Estimated by a model fitted to DFT

| Formula | Symmetry | System | Theory | Remark | Result |
|---|---|---|---|---|---|
| monoclinic HfO2 | P21/c | carbon in place of one hafnium atom next to a copper atom at an interstitial site | ML-HSE06 | shallow levels aren't counted | transition level above valence band (+4/+3) 0.1 eV |
| Hf0.5Zr0.5O2 in hafnia's polar orthorhombic form, with Hf and Zr in alternate (001) planes | - | one P atom in place of a host O atom in the first coordination shell of Sr substituting for Hf | ML-estimated HSE06 | shallow levels aren't counted | thermodynamic charge transition level (+5/+3) from the valence band 1.68 eV |